Machine-learning estimates, not calculations

Q: What does ML-predicted r2SCAN+rVV10 give for trigonal ZrTe₂(0001) on top of hexagonal Nb₃S₄(10-10)?
A: The work of interfacial separation is 1.06 J/m².